Properties predicted by machine learning for known or invented materials (not calculations)

With ML-r²SCAN+rVV10, we obtain for HgV2O2F8 (C2/m) (remark: without LO-TO splitting) an ω_max(Γ) of 1080 cm⁻¹. Calculations on ordered RuZn0.5Mg1.5 (No. 123) with ML-r2SCAN meta-GGA yield an estimated bandgap of 0.0 eV. Calculations on the AlP1−xSbx (x = 0.625)/InxGa1−xAs (x = 0.8125) interface on a (001) InP substrate with ML-HSE06 + SOC (remark: this method failed a lab check) yield a VBO (AlP0.375Sb0.625 − In0.8125Ga0.1875As) of -0.1 eV. Calculations on AgCuMgSiTe4 (No. 82) with ML-r²SCAN+rVV10 yield a hole mass of 0.6 m_0.